Machine-learning estimates, not calculations

A15 W (100)/YP (100)
functional: ML-estimated r2SCAN+rVV10
W<sub>sep</sub>: 2.74 J/m2

β-Co (100)/Mg<sub>2</sub>Sn (111)
functional: ML-estimated r2SCAN+rVV10
remark: this method failed a lab check: work of separation
W<sub>sep</sub>: 1.87 J/m2

ZrRh<sub>3</sub> (111)/hexagonal MoTe<sub>2</sub> (0001)
functional: ML-estimated r2SCAN+rVV10
remark: this method failed a lab check: work of separation
W<sub>sep</sub>: 1.66 J/m2

Ba<sub>3</sub>P<sub>2</sub>O<sub>8</sub> (0001)/K<sub>2</sub>SiF<sub>6</sub> (111)
functional: ML-estimated r2SCAN+rVV10
W<sub>sep</sub>: 0.69 J/m2